Properties predicted by machine learning for real and hypothetical materials.

ML-r2SCAN with HSE06's shift run on Al–Hf–La–O glass (27.5 at.% Al, 8.8 at.% Hf, 1.9 at.% La and 61.8 at.% O) (remark: a learned potential made the glass; this method failed a lab check) finished: estimated Tauc gap energy E_T = 6.0 eV
ML-r2SCAN with HSE06's shift run on In–W–Zn–O glass (24.9 at.% In, 6.7 at.% W, 5.6 at.% Zn and 62.9 at.% O) (remark: a learned potential made the glass; this method failed a lab check) finished: estimated Tauc gap energy E_T = 3.1 eV
ML-r2SCAN with HSE06's shift run on TaAgSe glass (atomic ratio Ta:Ag:Se = 53:17:30) (remark: a learned potential made the glass; this method failed a lab check) finished: estimated Tauc gap energy E_T = 2.2 eV
ML-r2SCAN with HSE06's shift run on amorphous Si63Ta30Sr7 oxynitride with 14% N (remark: a learned potential made the glass; this method failed a lab check) finished: estimated Tauc gap energy E_T = 4.3 eV